Estimates, from a fitted model

ML-estimated Debye temperature [K]:
WO₂.₁₈Au₀.₈₂ = 272
CeInCo5 = 282
LaIrIn4Sb2 = 199
Cs2PdSb2 = 124
Li₀.₈₈Nb₃O₀.₅₁N₃.₄₉ = 471
GeTe0.06Se0.94 = 221
Ru0.05Fe1.95P = 508
Ir₄ORu₂ = 348